Surrogate-model predictions

* wurtzite GaN [P63mc], first-neighbour pair formed by substitutional C on the Ga site and La occupying one Ga site: surrogate HSE06 binding energy (positive if they attract) (Fermi level at the valence band's top) 0.87 eV
* zinc-blende GaAs [F-43m], Al on Ga's site next to interstitial Cu: estimated HSE06 equilibrium binding energy at mid-gap 0.07 eV